Approximate values: calculated results with some random noise added.

The approximate HSE06 result for the segregation energy from bulk Al$_{0.5}$Ga$_{0.5}$As of indium sitting on aluminum or gallium sites where the Al$_{0.5}$Ga$_{0.5}$As layer meets the underlying GaAs(001) (1.56×10¹⁴/cm²) is about -0.05 eV.
Going by approximate r2SCAN, the minimum segregation energy for Sc-doped hcp-Co at 850 K should be -0.5 eV.
Next is an O monovacancy in orthorhombic hafnia (HfO$_{2}$) (Pca2$_{1}$), where approximate HSE06 puts the (0/−) thermodynamic transition level above the valence band edge at 5.4 eV.
Checked the approximate r2SCAN+rVV10 with HSE06 band edges ΔE$_{v}$ (TiO$_{2}$ relative to BN) for TiO$_{2}$(110) (P4$_{2}$/mnm) on top of cubic BN(110) and got -1.12 eV.
Modelling C on Si's site next to Ga on Si's site in zinc-blende SiGe (F-43m, an ordered alloy) (remark: C_Si–Ga_Si(-1) can rearrange into a lower defect; C_Si(0) can rearrange into a lower defect) with approximate r2SCAN, one finds that the association energy (C$_\text{Si}^{×}$ + Ga$_\text{Si}$′ -> (C$_\text{Si}$-Ga$_\text{Si}$)′, isolated defects minus complex) is about -0.25 eV.
Using approximate HSE06, we find that the association energy (neutral defects, isolated defects minus complex) for the Be–Hf complex (Be$_\text{Ga}$–Hf$_\text{Ga}$) in beta-gallium(III) oxide is about 3.1 eV.
